Output of a DFT surrogate (not simulated directly).

At the ML-HSE06 with spin–orbit coupling level, the Ga0.5In0.5P–In0.1875Al0.8125As0.6875Sb0.3125 heterointerface (substrate: InAs0.875Sb0.125(001)) (remark: this method failed a lab check) shows a valence band step from the second layer to the first layer of -0.06 eV. At the ML-r2SCAN+rVV10 level, dicobalt triselenide (Pbcn, No. 60) shows a G of 77 GPa. At the ML-r2SCAN+rVV10 level, amorphous 87ZnO-13SnO2 (mol%) (remark: a learned potential made the glass) shows a Young's modulus of 98 GPa. According to ML-r2SCAN+rVV10, Fm-3m MgS(100) covered by I4/mmm Pt2Si(100), lattice match 2 (remark: this method failed a lab check) has a work of separation of 0.85 J/m^2.